Estimated by a model fitted to DFT

When a P6$_3$/mmc Dy(10$\bar{1}$1)/Pm$\bar{3}$m LiTl(100) stack is calculated with estimated r²SCAN+rVV10, the work of separation is 2.1 J/m².
When a Cmcm NiB(110)/P$\bar{3}$m1 NiTe$_2$(0001) stack is calculated with estimated r²SCAN+rVV10, the work of separation is 1.7 J/m².
When a Fm$\bar{3}$m ScB$_{12}$(111)/Pnma MoO$_3$(100) stack is calculated with estimated r²SCAN+rVV10 (remark: this method failed a lab check: work of separation), the work of separation is 1.9 J/m².
We ran estimated r²SCAN+rVV10 on a P6$_3$/mmc PtSb(10$\bar{1}$0)/I$\bar{4}$2d ZnSiAs$_2$(101) stack (remark: this method failed a lab check: work of separation) and found that its work of separation is 0.9 J/m².
We ran estimated r²SCAN+rVV10 on a Fm$\bar{3}$m Au(100)/P2$_1$/c NdSe$_2$(100) stack (remark: this method failed a lab check: work of separation) and found that its work of separation is 1.1 J/m².
We ran estimated r²SCAN+rVV10 on a P4$_2$/mnm RuO$_2$(100)/R$\bar{3}$m SnSb$_2$Te$_4$(0001) stack (remark: this method failed a lab check: work of separation) and found that its work of separation is 0.3 J/m².
When a P6/mmm ScB$_2$(11$\bar{2}$0)/I4$_1$md TaP(103) stack is calculated with estimated r²SCAN+rVV10, the work of separation is 2.8 J/m².
When an I4$_1$/amd TiO$_2$(101)/Pn$\bar{3}$m Cu$_2$O(110) stack is calculated with estimated r²SCAN+rVV10, the work of separation is 1.1 J/m².
When a F$\bar{4}$3m BP(110)/Pnma NdGaO$_3$(100) stack is calculated with estimated r²SCAN+rVV10, the work of separation is 2.1 J/m².
We ran estimated r²SCAN+rVV10 on an I4$_1$/amd WB(001)/Fm$\bar{3}$m CoSi$_2$(110) stack and found that its work of separation is 4 J/m².
We ran estimated r²SCAN+rVV10 on a P6$_3$/mmc Lu(0001)/Fm$\bar{3}$m Pt(111) stack and found that its work of separation is 5.7 J/m².
We ran estimated r²SCAN+rVV10 on a P2$_1$/c Pd$_7$Se$_2$(100)/Fm$\bar{3}$m Ir(111) stack and found that its work of separation is 3.3 J/m².
We ran estimated r²SCAN+rVV10 on an Imma BaAg$_2$(011)/Ccce AuSn$_4$(010) stack and found that its work of separation is 1.1 J/m².
When a P6/mmm SrPd$_5$(10$\bar{1}$0)/I$\bar{4}$ ZnGa$_2$Se$_4$(100) stack is calculated with estimated r²SCAN+rVV10 (remark: this method failed a lab check: work of separation), the work of separation is 1.2 J/m².
We ran estimated r²SCAN+rVV10 on Sr(111) on Y-ended YB2(11−21) (aluminium diboride structure) (remark: this method has passed no lab check, and failed one on pairs that react) and found that its work of separation is 1.1 J/m².
We ran estimated r²SCAN+rVV10 on an Im$\bar{3}$m K(110)/Fm$\bar{3}$m ZrB$_{12}$(100) stack and found that its work of separation is 1.3 J/m².
When a Pnma Pt$_2$Ge$_3$(100)/P6$_3$mc GaN(10$\bar{1}$0) stack is calculated with estimated r²SCAN+rVV10 (remark: this method failed a lab check: work of separation), the work of separation is 1.9 J/m².
When a Pnnm Pd$_2$B(110)/Pnnm Ti$_2$Se(110) stack is calculated with estimated r²SCAN+rVV10, the work of separation is 3.1 J/m².
When a Pm$\bar{3}$m TiIr$_3$(100)/P6$_3$/mmc PtSn(10$\bar{1}$1) stack is calculated with estimated r²SCAN+rVV10, the work of separation is 3.7 J/m².
We ran estimated r²SCAN+rVV10 on a Fd$\bar{3}$m ZnCr$_2$O$_4$(100)/P$\bar{4}$m2 InGaAs$_2$(001) [zincblende (100)] stack and found that its work of separation is 1.5 J/m².
We ran estimated r²SCAN+rVV10 on a P4$_2$/mnm MgH$_2$(110)/F$\bar{4}$3m SiC(110) stack and found that its work of separation is 2.1 J/m².
We ran estimated r²SCAN+rVV10 on Mg(0001) on a Ti-terminated aluminium diboride-structured TiB$_2$(0001) substrate (remark: this method has passed no lab check, and failed one on pairs that react) and found that its work of separation is 2.7 J/m².
When R-3m RbSmSe2(0001) on F-43m AlSb(111)B is calculated with estimated r²SCAN+rVV10, the work of separation is 0.4 J/m².
When Ga(010) on a TiO$_2$(101) (rutile type) substrate is calculated with estimated r²SCAN+rVV10 (remark: this method failed a lab check: a work of adhesion's change between two substrates), the work of separation is 0.9 J/m².